Estimates from a network trained on simulations

crystal & symmetry & theory & remark & result \\
\hline
TlCd$_5$O(OH)$_6$F$_5$ & P1 & ML-r2SCAN+U+rVV10 & - & rigidity modulus 27.8 GPa \\
Re(0001) on BeO(10−10) (wurtzite structure) & - & ML-r2SCAN+rVV10 & this method failed a lab check & work of separation 0.88 J/m2 \\
BaNiIn & P2$_1$3 & ML-r²SCAN & - & rigidity modulus 10.5 GPa \\
β-Ga$_2$O$_3$/β-Al$_{0.25}$Ga$_{1.75}$O$_3$ grown on β-Al$_{0.5}$Ga$_{1.5}$O$_3$(001) & - & an ML model of a dielectric-dependent hybrid with spin–orbit coupling & this method failed a lab check & electron barrier from β-Ga$_2$O$_3$ into β-Al$_{0.25}$Ga$_{1.75}$O$_3$ 0.20 eV \\
Rb$_2$Ba$_2$Np$_2$CrGeS$_{11}$ & P4$_1$ & ML-r2SCAN+rVV10 & - & effective mass of a hole (m*$_h$) 10.0 m_e \\
ScMn$_2$SiC & Immm & ML-r²SCAN & - & orientation-averaged linear expansion coefficient α(300 K) 8.6 ppm/°C \\
Ga$_2$Cu$_3$Al(100) surface & P4$_3$32 & ML-r²SCAN & - & surface energy γ 1.06 J/m2 \\
amorphous niobium tantalum titanium oxide (Nb$_{0.57}$Ta$_{0.31}$Ti$_{0.12}$O$_{2.44}$) & - & ML-r2SCAN+rVV10 & a learned potential made the glass & formation energy per atom (E$_{form}$) -2.94 eV/atom \\
Y$_2$Cu$_3$Al$_9$ & Cmcm & ML-r2SCAN, from the Fermi surface & - & direction-averaged plasma frequency 3.35 eV \\
titanium(10-11)–1L platinum diselenide interface & - & ML-r2SCAN+rVV10 with HSE06 band edges & this method failed a lab check & n-SBH 1.68 eV \\
Sr$_7$Mn$_4$O$_{12}$ & P2$_1$/c & ML-r2SCAN+U & - & effective mass of a hole (m*$_h$) 11.9 m_e \\
ZrRhC$_2$ & Amm2 & ML-r²SCAN & - & rigidity modulus 114 GPa \\
amorphous SiSrON (29.3 at.% Si, 10.3 at.% Sr, 43.5 at.% O and 16.9 at.% N) & - & ML-r²SCAN & a learned potential made the glass & predicted bandgap with tail states 3.44 eV \\
Mg$_5$Rh$_2$Ir & I4/mmm & ML-r²SCAN & - & formation enthalpy -0.41 eV/atom \\
interface between zinc(0001) and indium oxide (11−20) (corundum type) & - & ML-r2SCAN+rVV10 with HSE06 band edges & - & n-SBH -0.59 eV \\
amorphous SiAlSrON (23 at.% Si, 13.6 at.% Al, 4.5 at.% Sr, 34.7 at.% O and 24.1 at.% N) & - & ML-r2SCAN+rVV10 & a learned potential made the glass & mass density (ρ) 3.08 g/cm3 \\